Estimated by a model fitted to DFT

At the ML-predicted r2SCAN+rVV10 level, Pbcn V2C(010) on Pn-3m Ag2O(110) (remark: this method failed a lab check: work of separation) shows a work of separation of 4.62 J/m2.
At the ML-predicted r2SCAN+rVV10 level, a film of AlInN2(110) [Pmc21] [wurtzite (10-10)] on ZrO2(101) [P42/nmc] shows a work of separation of 1.99 J/m2.